Estimated by a model fitted to DFT

Task: estimate the surrogate r2SCAN+rVV10 result for orthorhombic platinum monogermanide (001) on a monoclinic Nb₆C₅ (11-1) substrate.
Answer: work per unit area to separate the interface into two free surfaces 3.07 J/m²

Q: What does surrogate r2SCAN+rVV10 give for titanium dioxide (101) (rutile type) covered by gallium (010) (remark: this method failed a lab check: a work of adhesion's change between two substrates)?
A: The reversible work per unit area to separate the interface into two free surfaces is 0.9 J/m².

Q: What does surrogate r2SCAN+rVV10 give for hexagonal NbAu₂ (10-11) on a trirutile zinc antimonate (100) substrate (remark: this method failed a lab check: work of separation)?
A: The work per unit area to separate the interface into two free surfaces is 2.37 J/m².

Q: What does surrogate r2SCAN+rVV10 give for cubic potassium oxide (111) on an orthorhombic YCuS₂ (001) substrate?
A: The work per unit area to separate the interface into two free surfaces is 0.79 J/m².

Q: What does surrogate r2SCAN+rVV10 give for orthorhombic cesium lead bromide (010) on a cubic titanium nickel tin (110) substrate?
A: The work per unit area to separate the interface into two free surfaces is 1.1 J/m².

Q: What does surrogate r2SCAN+rVV10 give for hexagonal molybdenum phosphide (10-10) on a cubic Ta₃Al₂C (100) substrate?
A: The work per unit area to separate the interface into two free surfaces is 3.52 J/m².

Q: What does surrogate r2SCAN+rVV10 give for cubic barium oxide (100) on a cubic strontium sulfide (100) substrate?
A: The work per unit area to separate the interface into two free surfaces is 0.43 J/m².

Q: What does surrogate r2SCAN+rVV10 give for face-centered cubic gold (110) on a tetragonal TiGa₃ (001) substrate?
A: The work per unit area to separate the interface into two free surfaces is 2.67 J/m².

Task: estimate the surrogate r2SCAN+rVV10 result for triclinic CaGe₂O₅ (10-1) on a tetragonal Rb₂HgO₂ (110) substrate.
Answer: work per unit area to separate the interface into two free surfaces 0.83 J/m²

Q: What does surrogate r2SCAN+rVV10 give for rutile-type iridium oxide (100) on a cubic yttrium monoselenide (100) substrate?
A: The work per unit area to separate the interface into two free surfaces is 3.55 J/m².

Task: estimate the surrogate r2SCAN+rVV10 result for cubic BaNbO₃ (100) on a tetragonal Mn₂Au (110) substrate.
Answer: work per unit area to separate the interface into two free surfaces 1.64 J/m²

Q: What does surrogate r2SCAN+rVV10 give for hexagonal LiPd (0001) on a hexagonal niobium nitride (10-10) substrate?
A: The work per unit area to separate the interface into two free surfaces is 2.59 J/m².

Task: estimate the surrogate r2SCAN+rVV10 result for trigonal platinum diselenide (0001) on an α-Al (111) substrate.
Answer: work per unit area to separate the interface into two free surfaces 0.73 J/m²

Task: estimate the surrogate r2SCAN+rVV10 result for fcc copper (110) on a cubic LaRh₂ (110) substrate.
Answer: work per unit area to separate the interface into two free surfaces 3.18 J/m²

Q: What does surrogate r2SCAN+rVV10 give for P4mm PbTiO3(100) on Fm-3m CdF2(110)?
A: The work per unit area to separate the interface into two free surfaces is 1.44 J/m².

Q: What does surrogate r2SCAN+rVV10 give for bct indium (101) on a cubic iridium (111) substrate?
A: The work per unit area to separate the interface into two free surfaces is 3.18 J/m².

Task: estimate the surrogate r2SCAN+rVV10 result for tetragonal titanium trialuminide (101) on a B2 TbZn (100) substrate.
Answer: work per unit area to separate the interface into two free surfaces 3.07 J/m²

Q: What does surrogate r2SCAN+rVV10 give for P4/mmm NbRu(101) on Cmcm ScSi(111)?
A: The work per unit area to separate the interface into two free surfaces is 3.49 J/m².

Task: estimate the surrogate r2SCAN+rVV10 result for cubic TiIr₃ (100) on a cubic Cu₃Au (111) substrate.
Answer: work per unit area to separate the interface into two free surfaces 3.99 J/m²

Q: What does surrogate r2SCAN+rVV10 give for face-centered cubic actinium (111) on a cubic ytterbium (111) substrate?
A: The work per unit area to separate the interface into two free surfaces is 1.49 J/m².

Task: estimate the surrogate r2SCAN+rVV10 result for CuPd(110) on BN(0001) (layered boron nitride structure) (remark: this method failed its lab check).
Answer: reversible work per unit area to separate the interface into two free surfaces 0.53 J/m²

Q: What does surrogate r2SCAN+rVV10 give for L12-ordered CuAu₃ (110) on a monoclinic alumina (100) substrate (remark: this method failed a lab check: work of separation)?
A: The work per unit area to separate the interface into two free surfaces is 0.71 J/m².

Task: estimate the surrogate r2SCAN+rVV10 result for hexagonal dysprosium (0001) on a 4H silicon carbide (0001)A substrate (remark: this method failed a lab check: work of separation).
Answer: work per unit area to separate the interface into two free surfaces 4.82 J/m²

Q: What does surrogate r2SCAN+rVV10 give for Pbam Ti9Se2(010) on P21/c HfO2(11-1) (remark: this method failed a lab check: work of separation)?
A: The work per unit area to separate the interface into two free surfaces is 2.03 J/m².